Estimates for ideal, clean interfaces

Compound	Theory	Remark	Work of separation [J/m2]
P4_2/mbc selenium dioxide (100) grown on Pna2_1 cadmium diphosphide (100)	ML-r2SCAN+rVV10	-	0.47
Fd-3m dititanium carbide (110) grown on Pa-3 zinc diselenide (110)	ML-r2SCAN+rVV10	this method failed a lab check: work of separation	4.05
Ru(0001) on BaF2(111) (fluorite structure)	ML-r2SCAN+rVV10	this method failed a lab check: a work of adhesion's change between two substrates	0.64
R-3m sodium yttrium sulfide (0001) grown on R-3m NaHoS2(10-11)	ML-r2SCAN+rVV10	-	0.75
Pm-3m nickel monoaluminide (111) grown on P4/mmm potassium tetrachloropalladate(II) (100)	ML-r2SCAN+rVV10	this method failed a lab check: work of separation	0.85
P6_3/mmc titanium silicon carbide (0001) grown on Fd-3m ZrW2(111)	ML-r2SCAN+rVV10	-	5.5
Zn(0001) on HfSi2(101) (C49 structure)	ML-r2SCAN+rVV10	this method has passed no lab check, and failed one on pairs that react	1.78
Fm-3m potassium fluoride (100) grown on Fdd2 silver(III) oxide (010)	ML-r2SCAN+rVV10	-	0.69
Fm-3m cobalt disilicide (111) grown on I4/mmm Ca4P2O(001)	ML-r2SCAN+rVV10	this method failed a lab check: work of separation	1.06
Fm-3m argon(111) grown on R-3 In6WO12(0001)	ML-r2SCAN+rVV10	-	0.16
I4/mmm Rb2HgO2(001) on R-3 Ba2BiSbO6(10-14)	ML-r2SCAN+rVV10	-	0.29
Pm-3m TbZn(110) grown on Cmcm Pd3Te2(110)	ML-r2SCAN+rVV10	-	2.74